| compound | space group | method | Abbe's number |
|---|---|---|---|
| Ba₂KGaO₅ | Ima2 | ML-r2SCAN+U shifted to the HSE06 gap | 38 |
| ZnNi₄O₅ | I4/m | ML-r2SCAN+U shifted to the HSE06 gap | 27 |
| CeY₂UO₈ | Pmmm | ML-r2SCAN shifted to the HSE06 gap | 14 |
| NaGaHfCl6 | P-31c | ML-r2SCAN shifted to the HSE06 gap+SOC | 18 |
| RbCuO₂ | Cmcm | ML-r2SCAN+U shifted to the HSE06 gap | 15 |
| C₄H₆N₄ | C2/c | ML-r2SCAN+rVV10 shifted to the HSE06 gap | 20 |
| K₆Er₂SbAs₃O₁₂ | I4/mmm | ML-r2SCAN shifted to the HSE06 gap | 16 |
| BaSrLa₄O₈ | Pmc2₁ | ML-r2SCAN shifted to the HSE06 gap | 38 |
| KOs(SO₄)₂ | P1̄ | ML-r2SCAN shifted to the HSE06 gap | 22 |
| NaYZrO₄ | Pbcm | ML-r2SCAN shifted to the HSE06 gap | 42 |
| Na₅AlSi₂O₈ | C2 | ML-r2SCAN shifted to the HSE06 gap | 64 |
| Ag₂MnBr₂F₂ | I4/mmm | ML-r2SCAN+rVV10 shifted to the HSE06 gap | 24 |
| Cu₂AsVO₇ | Cm | ML-r2SCAN shifted to the HSE06 gap | 19 |
| Li₂NpCl₆ | P4₂/mnm | ML-r2SCAN shifted to the HSE06 gap | 32 |
| BaSrAl2F10 | I4/mmm | ML-r2SCAN shifted to the HSE06 gap | 118 |
| C₄H₇ClN | P1̄ | ML-r2SCAN+rVV10 shifted to the HSE06 gap | 34 |